Rough figures, taken from calculations and perturbed at random

compound & space group & case & method & result \\
\hline
MgO & Fm-3m & C migration by the interstitial mechanism, rock-salt, charge 0, unpaired electrons: 2 & approximate hybrid DFT (HSE06) & migration barrier (in all three dimensions) 3.46 eV \\
diamond-cubic carbon & - & diffusion of interstitial palladium, neutral & approximate DFT (r2SCAN) & migration barrier (in all three dimensions) 4.15 eV \\
zircon-type hafnium silicate & - & diffusion of interstitial gold, +1 charge state & approximate hybrid DFT (HSE06) & migration barrier (along [0 0 1]) 0.17 eV \\
rutile germanium dioxide & - & diffusion of interstitial potassium, +1 charge state & approximate DFT (r2SCAN) & migration barrier (along [0 0 1]) 0.55 eV \\